Machine-learning estimates, not calculations

According to ML-estimated r²SCAN+rVV10, orthorhombic PtSi(011) deposited on body-centered cubic Nb(110) has a work per unit area to separate the interface into two free surfaces of 3.75 J/m2.
At the ML-estimated r²SCAN+rVV10 level, tetragonal Zr5Te4(110) deposited on orthorhombic Mo2C(111) shows a work per unit area to separate the interface into two free surfaces of 2.28 J/m2.
At the ML-estimated r²SCAN+rVV10 level, α-Al(111) deposited on cubic BaS(100) (remark: this method failed a lab check: work of separation) shows a work per unit area to separate the interface into two free surfaces of 0.63 J/m2.
At the ML-estimated r²SCAN+rVV10 level, cubic RbI(100) deposited on cubic perovskite RbGeI3(100) shows a work per unit area to separate the interface into two free surfaces of 0.15 J/m2.
According to ML-estimated r²SCAN+rVV10, cubic Ag2O(100) deposited on cubic CsPbF3(110) has a work per unit area to separate the interface into two free surfaces of 0.75 J/m2.
At the ML-estimated r²SCAN+rVV10 level, Pnma Co2Si(101) on P-62m CaAgP(10-10) (remark: this method failed a lab check: work of separation) shows a work per unit area to separate the interface into two free surfaces of 3.07 J/m2.
At the ML-estimated r²SCAN+rVV10 level, cubic HfW2(111) deposited on trigonal MgAl2C2(10-11) (remark: this method failed a lab check: work of separation) shows a work per unit area to separate the interface into two free surfaces of 2.79 J/m2.
According to ML-estimated r²SCAN+rVV10, I4/mmm In(110) on Fm-3m CeO2(111) (remark: this method failed a lab check: work of separation) has a work per unit area to separate the interface into two free surfaces of 0.87 J/m2.
At the ML-estimated r²SCAN+rVV10 level, face-centered cubic Rh(100) deposited on cubic Laves phase NdPt2(110) shows a work per unit area to separate the interface into two free surfaces of 3.92 J/m2.
According to ML-estimated r²SCAN+rVV10, orthorhombic Cd2GeAs4(001) deposited on tetragonal Cu2ZnGeS4(001) has a work per unit area to separate the interface into two free surfaces of 0.58 J/m2.
According to ML-estimated r²SCAN+rVV10, face-centered cubic Ag(110) deposited on cubic PrH2(110) has a work per unit area to separate the interface into two free surfaces of 1.65 J/m2.
According to ML-estimated r²SCAN+rVV10, face-centered cubic Pt(100) deposited on antifluorite Rh2P(100) has a work per unit area to separate the interface into two free surfaces of 5 J/m2.
At the ML-estimated r²SCAN+rVV10 level, body-centered cubic Na(110) deposited on orthorhombic Sr3Sn2O7(100) (remark: this method failed a lab check: work of separation) shows a work per unit area to separate the interface into two free surfaces of 0.51 J/m2.
According to ML-estimated r²SCAN+rVV10, hexagonal NbN(10-11) deposited on tetragonal Sn(100) has a work per unit area to separate the interface into two free surfaces of 2.75 J/m2.
According to ML-estimated r²SCAN+rVV10, P63/mmc V2AlC(0001) on I-4 Ni3P(110) has a work per unit area to separate the interface into two free surfaces of 4.4 J/m2.
According to ML-estimated r²SCAN+rVV10, cubic RbBr(100) deposited on cubic C(110) has a work per unit area to separate the interface into two free surfaces of 0.36 J/m2.
According to ML-estimated r²SCAN+rVV10, hexagonal WC(10-11) deposited on monoclinic Co2Al9(101) has a work per unit area to separate the interface into two free surfaces of 3.74 J/m2.
According to ML-estimated r²SCAN+rVV10, Pm-3m Ca3SnO(100) on F-43m NdPdBi(100) has a work per unit area to separate the interface into two free surfaces of 1.29 J/m2.
According to ML-estimated r²SCAN+rVV10, monoclinic TaSe3(10-1) deposited on cubic ThO2(111) (remark: this method failed a lab check: work of separation) has a work per unit area to separate the interface into two free surfaces of 0.4 J/m2.
According to ML-estimated r²SCAN+rVV10, cubic AlP(110) deposited on orthorhombic MgB7(001) has a work per unit area to separate the interface into two free surfaces of 2.08 J/m2.
At the ML-estimated r²SCAN+rVV10 level, cubic Pd3Sn(110) deposited on tetragonal Pd4S(100) shows a work per unit area to separate the interface into two free surfaces of 3.08 J/m2.
According to ML-estimated r²SCAN+rVV10, tetragonal CoSn2(100) deposited on trigonal PtSe2(0001) has a work per unit area to separate the interface into two free surfaces of 0.59 J/m2.
At the ML-estimated r²SCAN+rVV10 level, orthorhombic perovskite SrNbO3(010) deposited on cubic Cu3NbSe4(110) (remark: this method failed a lab check: work of separation) shows a work per unit area to separate the interface into two free surfaces of 0.95 J/m2.
According to ML-estimated r²SCAN+rVV10, P-3m1 Co2AlSi2(0001) on P63/mmc InSe(0001) (remark: this method failed a lab check: work of separation) has a work per unit area to separate the interface into two free surfaces of 0.33 J/m2.